Surrogate-model predictions

formula & symmetry & system & theory & remark & result \\
\hline
monoclinic hafnium oxide & - & complex of tellurium incorporated on the oxygen sublattice and magnesium incorporated on the hafnium sublattice & ML-estimated HSE & - & pairing energy for $\mathrm{Mg_{Hf}}^{×}$ + $\mathrm{Te_{O}}^{••••}$ ⇌ ($\mathrm{Mg_{Hf}}$-$\mathrm{Te_{O}}$)$^{••••}$ (energy cost of separating the pair) 4.47 eV \\
4H-silicon carbide & - & complex of molybdenum incorporated on the carbon sublattice and chromium incorporated on the carbon sublattice & surrogate HSE & - & pairing energy for $\mathrm{Cr_{C}}^{×}$ + $\mathrm{Mo_{C}}^{•}$ ⇌ ($\mathrm{Cr_{C}}$-$\mathrm{Mo_{C}}$)$^{•}$ (energy cost of separating the pair) 0.66 eV \\
beta-silicon nitride & - & complex of zirconium incorporated on the silicon sublattice and magnesium incorporated on the silicon sublattice & ML-HSE & - & pairing energy for $\mathrm{Mg_{Si}}$′′ + $\mathrm{Zr_{Si}}^{×}$ ⇌ ($\mathrm{Mg_{Si}}$-$\mathrm{Zr_{Si}}$)′′ (energy cost of separating the pair) 0.06 eV \\
hexagonal gallium nitride & - & complex of a nitrogen interstitial and beryllium at an interstitial site & ML-HSE & - & pairing energy for $\mathrm{Be_{i}}^{••}$ + $\mathrm{N_{i}}^{•}$ ⇌ ($\mathrm{Be_{i}}$-$\mathrm{N_{i}}$)$^{•••}$ (energy cost of separating the pair) -0.85 eV \\
monoclinic zirconia & - & complex of an oxygen vacancy defect and rhenium incorporated on the zirconium sublattice & ML-predicted HSE & shallow levels aren't counted & triple donor level (3+/2+) above E$_v$ 3.16 eV \\
CuAu-I ordered InGaAs$_2$ & No. 115 & complex of chromium at an interstitial site and tin incorporated on the indium sublattice, ordered arrangement of the alloy atoms & ML-HSE & - & pairing energy for $\mathrm{Sn_{In}}^{•}$ + $\mathrm{Cr_{i}}^{•}$ ⇌ ($\mathrm{Sn_{In}}$-$\mathrm{Cr_{i}}$)$^{••}$ (energy cost of separating the pair) -0.29 eV \\
sapphire (alumina) & - & complex of lithium incorporated on the aluminum sublattice and carbon incorporated on the aluminum sublattice & ML-HSE & - & pairing energy for neutral pair from neutral constituents (energy cost of separating the pair) 5.2 eV \\
Cu2O & Pn-3m & Ge on Cu's site next to La on Cu's site & ML-estimated HSE & - & pairing energy for Fermi energy at the valence band edge (energy cost of separating the pair) -0.78 eV \\
rhombohedral lanthanum aluminate & No. 167 & complex of tin incorporated on the lanthanum sublattice and selenium incorporated on the oxygen sublattice & ML-HSE & shallow levels aren't counted & transition level (5+/3+) above E$_v$ 0.57 eV \\
2H-tungsten diselenide & - & complex of manganese incorporated on the tungsten sublattice and iron incorporated on the tungsten sublattice & ML-estimated HSE & shallow levels aren't counted & double acceptor level (-/2-) above E$_v$ 1.37 eV \\
zinc-blende cadmium telluride & No. 216 & complex of zinc incorporated on the cadmium sublattice and sodium incorporated on the cadmium sublattice & ML-predicted HSE & - & pairing energy for Fermi energy at the conduction band edge (energy cost of separating the pair) 0.05 eV \\
rock-salt magnesium oxide & - & complex of hafnium incorporated on the magnesium sublattice and carbon incorporated on the oxygen sublattice & estimated HSE & shallow levels aren't counted & transition level (5+/4+) above E$_v$ 0.93 eV \\